Estimated by a model fitted to DFT

crystal	functional	work of separation [J/m^2]
orthorhombic Cr₃C(011) deposited on orthorhombic Ir₂Si(010)	ML-predicted r²SCAN+rVV10	5.12